Calculated results with some random noise added

Q: What does approximate DFT-HSE06 give for S_O in monoclinic hafnia [P2₁/c]?
A: The (4+/2+) level's depth below the conduction band minimum is 3.64 eV.

Task: estimate the approximate DFT-HSE06 result for the As_Si-Nᵢ complex in 4H-silicon carbide.
Answer: (2+/+) level's depth below the conduction band minimum 3.09 eV

Task: estimate the approximate DFT-HSE06 result for the F_O-Ga_Zr complex in m-zirconium dioxide.
Answer: (0/2-) level's depth below the conduction band minimum 0.94 eV

Task: estimate the approximate DFT-HSE06 result for the Al_Hf-Hᵢ complex in HfZrO₄ (HZO) [Pc] (ordered arrangement of the alloy atoms).
Answer: (+/0) level's depth below the conduction band minimum 5.5 eV

Q: What does approximate DFT-HSE06 give for the F_O-V_O complex in alpha-aluminum oxide?
A: The (3+/2+) level's depth below the conduction band minimum is 4.74 eV.